# Predictions of a model fitted to DFT for materials that may not exist (not first-principles results)

When BaSrH6Os in P-1 is calculated with ML-HSE, the estimated band gap is 3.26 eV.

When Ti7B10Al2 in #187 is calculated with ML-r²SCAN, the formation energy is -0.96 eV per atom.

We ran ML-r2SCAN+rVV10 on the FePd (001) (P4/mmm)/Ta2C (01-11) (P-3m1) interface (remark: this method failed a lab check) and found that its work of separation is 4.21 J/m².

When Sr3Ir4Sn4 in #217 is calculated with ML-r²SCAN, the estimated band gap is 0.00 eV.

When a F_i center in bismuth pentafluoride in #87 is calculated with ML-r2SCAN+rVV10 with HSE06 band edges (remark: further charges may be stable), the transition level above valence band (0/-1) is 2.72 eV.

We ran ML-r²SCAN on a neutral V_La center in LaYScAlO6 in #4 (La-rich) and found that its formation energy is 13.13 eV.

When Ac2In2Fe2O9 in P4/mbm is calculated with ML-HSE, the estimated band gap is 3.55 eV.

When an Ag_Mg center in zinc-blende magnesium sulphide (in the growth that favours it most) is calculated with ML-r2SCAN+rVV10 with HSE06 band edges (remark: further charges may be stable), the formation energy with Fermi level in mid gap is 0.61 eV.